Machine-learning estimates for known or invented materials (not first-principles results):

When PtY₂Se₄ in Pbam is calculated with ML-r2SCAN+rVV10 and r2SCAN, the conduction-band polaron binding energy is 21 meV.
When Sc₂MgO₄ in P1 is calculated with ML-r2SCAN meta-GGA, the conduction-band polaron binding energy is 285 meV.
When MgSr₂As₂ in Ibam is calculated with ML-r2SCAN+rVV10 and r2SCAN, the conduction-band polaron binding energy is 29 meV.
We ran ML-r2SCAN meta-GGA on Sr2HfZr2O8 in Cmc21 and found that its conduction-band polaron binding energy is 217 meV.
When NiNa₂O₂ in Immm is calculated with ML-r2SCAN+U, the conduction-band polaron binding energy is 165 meV.
When ZrSi₂O₆ in Cm is calculated with ML-r2SCAN meta-GGA, the conduction-band polaron binding energy is 412 meV.
When AuZnAgSiS₄ in I4̄ is calculated with ML-r2SCAN+rVV10 and r2SCAN, the conduction-band polaron binding energy is 18 meV.
We ran ML-r2SCAN meta-GGA on TlOH in P21/m and found that its conduction-band polaron binding energy is 59 meV.